A fitted model's guesses for materials that may not exist (not simulated directly):

Task: estimate the ML-r2SCAN result for Mn2Nb5Si5W8 (No. 123).
Answer: predicted energy band gap 0.00 eV

Q: What does ML-r²SCAN+U give for Zn5Au2F12 (No. 1)?
A: The m_h is 7.1 m₀.

Task: estimate the ML-r²SCAN+rVV10 with HSE06 band edges result for CuPd(110) on HfO2(110) (polar orthorhombic hafnia structure).
Answer: φ_Bn 3.21 eV

Task: estimate the ML-r²SCAN+U result for Co8AsP3O20 (No. 9) (remark: without LO-TO splitting).
Answer: highest Γ-point phonon frequency 1104 cm-1